Properties predicted by machine learning for materials that may not exist

| Crystal | Space group | Method | Remark | Result |
|---|---|---|---|---|
| triclinic KNiVS4 | P1, No. 1 | ML-r2SCAN+rVV10 | without LO-TO splitting | top optical phonon 505 cm⁻¹ |
| GaP channel with an a-Ti0.6Hf0.4O2 dielectric | - | ML-r2SCAN with hybrid band edges | a learned potential made the glass; this method failed a lab check | electron barrier 0.41 eV |
| Sn5Te4O | P-3m1 | ML-vdW-DF-cx | - | predicted band gap 0.00 eV |
| rhombohedral PrAg3Te3 | R-3, No. 148 | ML-HSE06 | - | electronic permittivity 9.3 |